Estimates for ideal, clean interfaces

## cubic LaRu₂(111)/orthorhombic TaNi₃(010) junction
ML-estimated r²SCAN+rVV10 results
work of separation: 3.87 J m⁻²

## tetragonal Co₂B(110)/tetragonal PrOI(001) junction
ML-estimated r²SCAN+rVV10 results
remark: this method failed a lab check: work of separation
work of separation: 0.63 J m⁻²